Estimated by a model fitted to DFT

formula; symmetry; system; method; remark; result
wurtzite AlN; P63mc; Li on Al's site next to interstitial Mn; estimated HSE06 hybrid DFT; shallow levels aren't counted; (+/2+) thermodynamic transition level above the valence band edge 1.09 eV
SiC; F-43m, no. 216; interstitial O (O_i) diffusion, 3C, charge state +2; estimated r2SCAN meta-GGA; -; migration barrier 3.39 eV
m-HfO2; -; Li_i–Mo_Hf center; estimated HSE06 hybrid DFT; -; pairing energy for (Mo_Hf-Li_i)^{2+} formed from Mo_Hf^{+} + Li_i^{+} (positive = bound) -0.1 eV
diamond cubic Si; -; Pd_Si–N_Si center; ML-estimated HSE06 hybrid DFT; shallow levels aren't counted; (0/+) thermodynamic transition level above the valence band edge 0.42 eV